A fitted model's guesses for materials that may not exist

melt-quenched amorphous 67.5GeO2-32.5Al2O3 (mol%) | ML-r²SCAN (remark: a learned potential made the glass) | predicted E_gap (incl. tail states): 3.66 eV
melt-quenched amorphous 90.1SiO2-9.9Ta2O5 (mol%) | ML-HSE06 (remark: a learned potential made the glass) | predicted E_gap (incl. tail states): 5.56 eV
melt-quenched amorphous 97SiO2-3TiO2 (mol%) | ML-r²SCAN (remark: a learned potential made the glass) | predicted E_gap (incl. tail states): 4.50 eV
amorphous Si47La34Al19 oxynitride with 37% N | ML-r²SCAN (remark: a learned potential made the glass) | predicted E_gap (incl. tail states): 3.11 eV
melt-quenched amorphous Ga21Ge9Te7Se63 | ML-HSE06 (remark: a learned potential made the glass) | predicted E_gap (excl. tail states): 2.03 eV
amorphous Mg60As22Sr18 oxide | ML-HSE06 (remark: a learned potential made the glass) | predicted E_gap (incl. tail states): 4.56 eV
amorphous Si48Sr48Sc4 oxynitride with 27% N | ML-r²SCAN (remark: a learned potential made the glass) | predicted E_gap (incl. tail states): 2.98 eV
amorphous Sb26Ge20S54 | ML-r²SCAN+D3 (remark: a learned potential made the glass) | predicted E_gap (excl. tail states): 1.71 eV
melt-quenched amorphous Mg0.53Si0.47O1.125N0.23 | ML-HSE06 (remark: a learned potential made the glass) | predicted E_gap (incl. tail states): 4.37 eV
melt-quenched amorphous As37Si4Ge38Te21 | ML-r²SCAN+D3 (remark: a learned potential made the glass) | predicted E_gap (excl. tail states): 1.12 eV
melt-quenched amorphous 51SiO2-39TiO2-10SrO (mol%) | ML-r²SCAN (remark: a learned potential made the glass) | predicted E_gap (incl. tail states): 3.22 eV
melt-quenched amorphous Ge34Sb13Se53 | ML-HSE06 (remark: a learned potential made the glass) | predicted E_gap (excl. tail states): 1.81 eV
melt-quenched amorphous 77.3SiO2-22.7Ta2O5 (mol%) | ML-HSE06 (remark: a learned potential made the glass) | predicted E_gap (incl. tail states): 5.23 eV
a-Ga-Sc-Al-O-N (cation ratio Ga:Sc:Al = 53:30:17, N/(N+O) = 0.36) | ML-HSE06 (remark: a learned potential made the glass) | predicted E_gap (incl. tail states): 3.52 eV
melt-quenched amorphous Si0.61Al0.33Y0.06O0.902N0.602 | ML-HSE06 (remark: a learned potential made the glass) | predicted E_gap (incl. tail states): 4.42 eV
melt-quenched amorphous As30Sb30Se40 | ML-r²SCAN+D3 (remark: a learned potential made the glass) | predicted E_gap (excl. tail states): 1.31 eV
amorphous As21Ga24S55 | ML-r²SCAN+D3 (remark: a learned potential made the glass) | predicted E_gap (excl. tail states): 1.95 eV
melt-quenched amorphous Ga0.97La0.03ON0.333 | ML-HSE06 (remark: a learned potential made the glass) | predicted E_gap (incl. tail states): 3.29 eV
melt-quenched amorphous As46Ga8Te14Se32 | ML-r²SCAN+D3 (remark: a learned potential made the glass) | predicted E_gap (excl. tail states): 1.34 eV
melt-quenched amorphous Ta0.58Si0.39La0.03O1.137N0.758 | ML-HSE06 (remark: a learned potential made the glass) | predicted E_gap (incl. tail states): 3.21 eV
melt-quenched amorphous Ge27Si23S34Te16 | ML-HSE06 (remark: a learned potential made the glass) | predicted E_gap (excl. tail states): 1.98 eV
melt-quenched amorphous Si22Sb4Se74 | ML-HSE06 (remark: a learned potential made the glass) | predicted E_gap (excl. tail states): 2.54 eV
melt-quenched amorphous Si11Ga12S77 | ML-HSE06 (remark: a learned potential made the glass) | predicted E_gap (excl. tail states): 2.71 eV
melt-quenched amorphous 72.6SiO2-27.4La2O3 (mol%) | ML-r²SCAN (remark: a learned potential made the glass) | predicted E_gap (incl. tail states): 4.57 eV